ML estimates for known or invented materials (not calculations)

Within ML-HSE06+SOC, InxGa1−xAs (x = 0.6875)/In0.125Ga0.875As0.625Sb0.375 on a (110) InP substrate (remark: this method failed a lab check) is found to have a conduction band offset ΔE_c (positive if lower in In0.6875Ga0.3125As) of 0.3 eV.
Al0.125Ga0.875As0.375Sb0.625/Hg0.3125Zn0.5625Cd0.125S0.125Se0.875 on a (110) InP substrate was studied in ML-HSE06+SOC (remark: this method failed a lab check), where its conduction band offset ΔE_c (positive if lower in Al0.125Ga0.875As0.375Sb0.625) equals -0.8 eV.
In0.1875Al0.125Ga0.6875As0.8125P0.1875/AlAs on a (001) In0.5Al0.5As substrate was studied in ML-HSE06+SOC (remark: this method failed a lab check), where its conduction band offset ΔE_c (positive if lower in In0.1875Al0.125Ga0.6875As0.8125P0.1875) equals 0.3 eV.
Within ML-HSE06+SOC, AlAs/InxGa1−xP (x = 0.625) on a (001) GaAs substrate (remark: this method failed a lab check) is found to have a conduction band offset ΔE_c (positive if lower in AlAs) of -0.1 eV.
Within ML-HSE06+SOC, AlxGa1−xP (x = 0.3125)/AlAs1−xPx (x = 0.8125) on a (110) GaAs substrate (remark: this method failed a lab check) is found to have a conduction band offset ΔE_c (positive if lower in Al0.3125Ga0.6875P) of -0.2 eV.
Within ML-HSE06+SOC, Hg0.5625Zn0.4375S0.9375Se0.0625/Cd0.25Hg0.75S0.75Te0.25 on a (001) GaAs substrate (remark: this method failed a lab check) is found to have a conduction band offset ΔE_c (positive if lower in Hg0.5625Zn0.4375S0.9375Se0.0625) of -0.4 eV.
AlxGa1−xN (x = 0.125)/InxGa1−xN (x = 0.25) on a (0001) AlN substrate was studied in ML-HSE06+SOC (remark: this method failed a lab check), where its conduction band offset ΔE_c (positive if lower in Al0.125Ga0.875N) equals -0.9 eV.
InP/In0.25Al0.75As0.3125Sb0.6875 on a (001) InP substrate was studied in ML-HSE06+SOC (remark: this method failed a lab check), where its conduction band offset ΔE_c (positive if lower in InP) equals 0.6 eV.
AlP1−xSbx (x = 0.125)/InxGa1−xAs (x = 0.25) on a (001) ZnSe substrate was studied in ML-HSE06+SOC (remark: this method failed a lab check), where its conduction band offset ΔE_c (positive if lower in AlP0.875Sb0.125) equals 0.0 eV.
In0.1875Ga0.8125P/Al0.4375Ga0.5625As on GaAs(001) was studied in ML-HSE06+SOC (remark: this method failed a lab check), where its conduction band offset ΔE_c (positive if lower in In0.1875Ga0.8125P) equals 0.2 eV.
InxGa1−xP (x = 0.625)/Hg0.125Cd0.875Se0.0625Te0.9375 on a (001) GaP substrate was studied in ML-HSE06+SOC (remark: this method failed a lab check), where its conduction band offset ΔE_c (positive if lower in In0.625Ga0.375P) equals -0.6 eV.
InSb/HgxMg1−xTe (x = 0.5625) on a (110) CdTe substrate was studied in ML-HSE06+SOC (remark: this method failed a lab check), where its conduction band offset ΔE_c (positive if lower in InSb) equals 0.2 eV.
In0.1875Al0.0625Ga0.75As/GaAs on a (001) In0.125Ga0.875P substrate was studied in ML-HSE06+SOC (remark: this method failed a lab check), where its conduction band offset ΔE_c (positive if lower in In0.1875Al0.0625Ga0.75As) equals 0.2 eV.
GaSb/AlxGa1−xSb (x = 0.125) on a (001) InP substrate was studied in ML-HSE06+SOC (remark: this method failed a lab check), where its conduction band offset ΔE_c (positive if lower in GaSb) equals 0.0 eV.
Within ML-HSE06+SOC, In0.125Al0.75Ga0.125As/AlxGa1−xAs (x = 0.25) on a (001) GaAs substrate (remark: this method failed a lab check) is found to have a conduction band offset ΔE_c (positive if lower in In0.125Al0.75Ga0.125As) of 0.0 eV.
AlP/Al0.375Ga0.625As on GaAs(001) was studied in ML-HSE06+SOC (remark: this method failed a lab check), where its conduction band offset ΔE_c (positive if lower in AlP) equals 0.7 eV.
Within ML-HSE06+SOC, Zn0.5Mg0.5S0.625Se0.375/AlxGa1−xAs (x = 0.1875) on a (001) GaAs substrate (remark: this method failed a lab check) is found to have a conduction band offset ΔE_c (positive if lower in Zn0.5Mg0.5S0.625Se0.375) of -0.1 eV.
Within ML-HSE06+SOC, In0.1875Al0.3125Ga0.5As/HgxZn1−xSe (x = 0.0625) on a (001) In0.25Ga0.75As substrate (remark: this method failed a lab check) is found to have a conduction band offset ΔE_c (positive if lower in In0.1875Al0.3125Ga0.5As) of -0.1 eV.
Within ML-HSE06+SOC, AlAs1−xPx (x = 0.6875)/InxAl1−xP (x = 0.1875) on a (001) Al0.6875Ga0.3125P substrate (remark: this method failed a lab check) is found to have a conduction band offset ΔE_c (positive if lower in AlAs0.3125P0.6875) of 0.1 eV.
Within ML-HSE06+SOC, In0.625Al0.375As0.9375Sb0.0625/InAs0.5Sb0.5 on GaSb(001) (remark: this method failed a lab check) is found to have a conduction band offset ΔE_c (positive if lower in In0.625Al0.375As0.9375Sb0.0625) of -0.1 eV.
AlAs1−xPx (x = 0.3125)/AlAs1−xSbx (x = 0.0625) on a (001) GaAs substrate was studied in ML-HSE06+SOC (remark: this method failed a lab check), where its conduction band offset ΔE_c (positive if lower in AlAs0.6875P0.3125) equals 0.1 eV.
In0.125Ga0.875As0.0625Sb0.9375/In0.8125Al0.1875As0.8125Sb0.1875 on a (001) GaAs0.125Sb0.875 substrate was studied in ML-HSE06+SOC (remark: this method failed a lab check), where its conduction band offset ΔE_c (positive if lower in In0.125Ga0.875As0.0625Sb0.9375) equals -0.5 eV.
Within ML-HSE06+SOC, GaSb/InxGa1−xAs (x = 0.0625) on a (001) AlAs0.375Sb0.625 substrate (remark: this method failed a lab check) is found to have a conduction band offset ΔE_c (positive if lower in GaSb) of -0.8 eV.
GaSb/InAs0.0625P0.6875Sb0.25 on InP(001) was studied in ML-HSE06+SOC (remark: this method failed a lab check), where its conduction band offset ΔE_c (positive if lower in GaSb) equals -0.7 eV.
Within ML-HSE06+SOC, Al0.625Ga0.375As0.6875P0.3125/Al0.25Ga0.75As0.5P0.5 on GaAs(001) (remark: this method failed a lab check) is found to have a conduction band offset ΔE_c (positive if lower in Al0.625Ga0.375As0.6875P0.3125) of 0.1 eV.
Within ML-HSE06+SOC, In0.625Al0.375As/In0.6875Al0.25Ga0.0625As on InP(110) (remark: this method failed a lab check) is found to have a conduction band offset ΔE_c (positive if lower in In0.625Al0.375As) of -0.2 eV.
GaAs1−xPx (x = 0.0625)/Cd0.25Mg0.75S0.625Se0.375 on a (001) InP substrate was studied in ML-HSE06+SOC (remark: this method failed a lab check), where its conduction band offset ΔE_c (positive if lower in GaAs0.9375P0.0625) equals 0.5 eV.
Hg0.6875Cd0.3125S0.8125Se0.1875/CdS on a (001) GaAs substrate was studied in ML-HSE06+SOC (remark: this method failed a lab check), where its conduction band offset ΔE_c (positive if lower in Hg0.6875Cd0.3125S0.8125Se0.1875) equals 0.8 eV.
Within ML-HSE06+SOC, Si1−xGex (x = 0.625)/Si1−xGex (x = 0.28125) on a (001) Ge substrate (remark: this method failed a lab check) is found to have a conduction band offset ΔE_c (positive if lower in Si0.375Ge0.625) of -0.3 eV.
In0.25Ga0.75As0.6875Sb0.3125/In0.8125Al0.0625Ga0.125As0.375P0.625 on Ge(110) was studied in ML-HSE06+SOC (remark: this method failed a lab check), where its conduction band offset ΔE_c (positive if lower in In0.25Ga0.75As0.6875Sb0.3125) equals 0.0 eV.
Within ML-HSE06+SOC, AlAs1−xPx (x = 0.25)/GaP1−xSbx (x = 0.3125) on a (001) GaAs substrate (remark: this method failed a lab check) is found to have a conduction band offset ΔE_c (positive if lower in AlAs0.75P0.25) of 0.4 eV.
Within ML-HSE06+SOC, Ge/Si1−xGex (x = 0.46875) on a (001) AlP substrate (remark: this method failed a lab check) is found to have a conduction band offset ΔE_c (positive if lower in Ge) of -0.2 eV.